Surrogate-model predictions

α-quartz SiO2 in P3221, complex of a vacancy on the O site and interstitial Cu | ML-HSE06 (remark: shallow levels aren't counted) | +4/+3 level, VBM-referenced: 0.42 eV
ZnTe in F-43m, Sb on Zn's site next to Sn on Zn's site | ML-HSE06 (remark: shallow levels aren't counted) | 0/-1 charge-state transition energy above the VBM: 1.41 eV
zinc-blende CdTe, Cl replacing a Te atom next to a Sc atom occupying a Cd site | surrogate HSE06 (remark: shallow levels aren't counted) | position of the +2/0 level above the VBM: 1.34 eV
w-AlN, nearest-neighbour configuration of a single Mg atom replacing Al and substitutional As on the N site | ML-HSE06 (remark: shallow levels aren't counted) | +3/+2 charge-state transition energy above the VBM: 0.66 eV
bulk hexagonal BN, Fe_B substitution beside Ba in place of one B atom | estimated HSE06 (remark: shallow levels aren't counted) | -1/-2 level relative to the VBM: 4.16 eV
bulk 2H-MoS2, nearest-neighbor pair of a Mn atom at an interstitial site and substitutional Lu on the Mo sublattice | surrogate HSE06 (remark: shallow levels aren't counted) | transition level above valence band (+1/0): 1.2 eV
beta-Si3N4, nearest-neighbor pair of a Li_Si substitution and B in place of one Si atom | ML-estimated HSE06 (remark: shallow levels aren't counted) | 0/-1 charge-state transition energy above the VBM: 1.02 eV
hexagonal La2O3, P on La's site next to a vacancy of O | ML-predicted HSE06 (remark: shallow levels aren't counted) | -1/-2 ionization level above the VBM: 4.33 eV